These calculated values have been blurred a little, so none is exact

Formula & Case & Theory & Remark & Result \\
\hline
hexagonal BN & vacant B site beside Al in place of one B atom & approximate HSE06 & Al_B–v_B(-2) has rearranged away from the named sites; Al_B–v_B(-3) has rearranged away from the named sites; Al_B–v_B(-3) may not be converged & energy of the -2/-3 transition below the conduction band bottom 0.89 eV \\
α-Al2O3 & Cl-on-O substitution next to one Mg atom in place of a host Al atom & approximate HSE06 & - & E(+2/0) − E_VBM 0.8 eV \\